Rough figures, taken from calculations and perturbed at random.

Approximate hybrid DFT (HSE06) | a beryllium–selenium defect pair (Be_Ga–Se_As) in zinc-blende GaAs | binding energy for neutral pair from neutral constituents (energy released on pairing) | 2.00 eV
In the approximate DFT (r2SCAN) description of a nitrogen–phosphorus defect pair (N_O–P_Si) in ZrSiO4 (#141), the lowest total energy found for defects 3.32 Å apart minus that of the nearest pair in the 0 charge state is 0.64 eV.
Applied to a carbon–vacancy defect pair (C_S–V_S) in 2H-WS2 (#194), approximate hybrid DFT (HSE06) gives the binding energy for neutral pair from neutral constituents (energy released on pairing) as about 1.08 eV.
Entry for a vacancy–vacancy defect pair (V_La–V_O) in rhombohedral perovskite LaAlO3: approximate hybrid DFT (HSE06) binding energy for neutral pair from neutral constituents (energy released on pairing) = 7.13 eV.
According to approximate r2SCAN with HSE06 band edges, the Schottky barrier to the valence band for Zr2Ga on AlAs(001) (remark: this method failed its lab check) equals about 1.0 eV.
As for a scandium–silicon defect pair (Sc_Hf–Si_Hf) in monoclinic HfO2, the binding energy for Sc_Hf (q = -1) + Si_Hf (q = -1) -> (Sc_Hf–Si_Hf) (q = -2) (energy released on pairing) with approximate PBE0 comes out at about 0.13 eV.
